Estimates for ideal, clean interfaces

We ran estimated r²SCAN+rVV10 on the bcc Mo (110)/α-Al (100) interface and found that its work per unit area to separate the interface into two free surfaces is 4.33 J/m^2.
When the tetragonal W5Si3 (100)/hexagonal Nb3S4 (10-10) interface is calculated with estimated r²SCAN+rVV10, the work per unit area to separate the interface into two free surfaces is 2.13 J/m^2.